orthorhombic V3CrIr4 in Cmmm, Ir vacancy hopping, path: the easiest by ML-r²SCAN on a learned potential's paths -> activation energy for migration 2.30 eV
hexagonal SrIn11Ga8Ru2 in P6/mmm, diffusion of interstitial In, path: the easiest by ML-r²SCAN on a learned potential's paths -> activation energy for migration 0.37 eV
monoclinic AuGaZrO4 in P2/c, O vacancy hopping, ion charge: -2, path: the easiest by ML-HSE06 on a learned potential's paths -> activation energy for migration 1.08 eV
trigonal CsGa(SO4)2 in P-3, O vacancy hopping, ion charge: -2, path: the easiest by ML-r²SCAN on a learned potential's paths -> activation energy for migration 0.84 eV
hexagonal P2SbS2 in P6_3/mmc, diffusion of interstitial P, path: the easiest by ML-r²SCAN+rVV10 on a learned potential's paths -> activation energy for migration 0.60 eV
La3Si2O8Cl in C2/c, Cl migration by the interstitial mechanism, charge: -1, path: the easiest by ML-r²SCAN on a learned potential's paths -> activation energy for migration 0.14 eV
monoclinic C13H18O6 in C2, diffusion of interstitial O, ion charge: 2, path: the easiest by ML-r²SCAN on a learned potential's paths -> activation energy for migration 0.75 eV
rhombohedral BaSr3Nd3ScO10 in R-3m, diffusion of interstitial Sr, ion charge: -1, path: the easiest by ML-HSE06 on a learned potential's paths -> activation energy for migration 0.78 eV
tetragonal Mg3Ta6Mo17O39 in P4_2/mmc, Mg vacancy hopping, ion charge: 2, path: the easiest by ML-r²SCAN+U on a learned potential's paths -> activation energy for migration 1.67 eV
hexagonal Hf2ZnN in P6_3/mmc, diffusion of interstitial Zn, path: the easiest by ML-r²SCAN on a learned potential's paths -> activation energy for migration 0.18 eV
triclinic KNa7Al4Ag4As8 in P1, Al vacancy hopping, ion charge: 2, path: the easiest by ML-HSE06 on a learned potential's paths -> activation energy for migration 1.11 eV
Ba5As4O15 in P-3m1, O migration by the vacancy mechanism, charge: -2, path: the easiest by ML-r²SCAN on a learned potential's paths -> activation energy for migration 0.63 eV